Surrogate-model predictions

| Compound | Functional | Remark | Work of separation [J/m²] |
|---|---|---|---|
| Fd-3m SrPd2(111) on P63/mmc Nd(0001) | ML-r²SCAN+rVV10 | - | 1.87 |
| Rh(100) with a SrPd₅(101̄0) overlayer | ML-r²SCAN+rVV10 | - | 3.64 |
| CoAsS(010) with a CuAu(001) overlayer | ML-r²SCAN+rVV10 | this method failed a lab check: work of separation | 2.13 |
| VTc(110) with a V₆Si₅(110) overlayer | ML-r²SCAN+rVV10 | - | 5.01 |
| AgInO₂(011̄2) with a SnO₂(100) overlayer | ML-r²SCAN+rVV10 | - | 1.29 |
| BaGeF₆(112̄0) with a Pt₆Si₅(001) overlayer | ML-r²SCAN+rVV10 | this method failed a lab check: work of separation | 0.39 |
| I4/mmm Sr4As2O(001) on P-31m CdAs2O6(10-12) | ML-r²SCAN+rVV10 | - | 2.07 |
| W₂C(101) with a Ti₂C(111) overlayer | ML-r²SCAN+rVV10 | - | 5.14 |
| La(001) on Nb2C(0001) (anti-CdI2 structure) | ML-r²SCAN+rVV10 | this method has passed no lab check, and failed one on pairs that react | 2.89 |
| CaGa₂As₂(112̄0) with an AlSb(100) overlayer | ML-r²SCAN+rVV10 | - | 1.02 |
| Fd-3m MgCu2(110) on Pm-3m BaSnO3(110) | ML-r²SCAN+rVV10 | this method failed a lab check: work of separation | 2.12 |
| Sn(100) with a Ca(110) overlayer | ML-r²SCAN+rVV10 | - | 1.9 |
| P63/mmc Mg(0001) on C2/m GaTe(20-1) | ML-r²SCAN+rVV10 | this method failed a lab check: work of separation | 0.28 |
| Si(111) with a Ca₃AsN(110) overlayer | ML-r²SCAN+rVV10 | - | 1.69 |
| BeTe(110) with a LaTaO₄(100) overlayer | ML-r²SCAN+rVV10 | - | 1.06 |
| CuAlS₂(110) with a KSmS₂(101̄1) overlayer | ML-r²SCAN+rVV10 | - | 0.42 |
| Zr(0001) with an Ag(110) overlayer | ML-r²SCAN+rVV10 | - | 2.92 |
| MgB₂(101̄1) with a HfB₁₂(111) overlayer | ML-r²SCAN+rVV10 | - | 3.53 |
| HgPo(100) with a LaGa₂(0001) overlayer | ML-r²SCAN+rVV10 | - | 2.43 |
| P6422 TaSi2(10-10) on Fm-3m YP(100) | ML-r²SCAN+rVV10 | - | 2.03 |
| Ta(100) with an Ag₃Sn(001) overlayer | ML-r²SCAN+rVV10 | - | 3.07 |
| TlI(111) with a Cd(101̄0) overlayer | ML-r²SCAN+rVV10 | this method failed a lab check: work of separation | 0.39 |
| BAs(111)A with a Pt₃Te₄(0001) overlayer | ML-r²SCAN+rVV10 | this method failed a lab check: work of separation | 0.43 |
| P63/mmc VP(10-10) on I-43m Ca4Al6O13(100) | ML-r²SCAN+rVV10 | this method failed a lab check: work of separation | 0.75 |
| Pm-3n Mo3Si(111) on P63/mmc Ti3Al(0001) | ML-r²SCAN+rVV10 | - | 4.17 |
| Pb(001)/V₂C(110) | ML-r²SCAN+rVV10 | this method has passed no lab check, and failed one on pairs that react | 2.08 |
| Fm-3m CdF2(110) on Fm-3m CaF2(110) | ML-r²SCAN+rVV10 | - | 1.67 |
| K₂PdCl₄(100) with an Ir(111) overlayer | ML-r²SCAN+rVV10 | this method failed a lab check: work of separation | 0.36 |
| tetragonal MoO₂(101) with a Ta(100) overlayer | ML-r²SCAN+rVV10 | - | 3.88 |
| CsICl₂(011̄2) with a Cu₂GeTe₃(101) overlayer | ML-r²SCAN+rVV10 | this method failed a lab check: work of separation | 0.32 |
| Pd(111)/WSi-terminated W₅Si₃(110) | ML-r²SCAN+rVV10 | this method has passed no lab check, and failed one on pairs that react | 4.75 |
| hexagonal Co(101̄0) with a ZrRh₃(110) overlayer | ML-r²SCAN+rVV10 | - | 4.46 |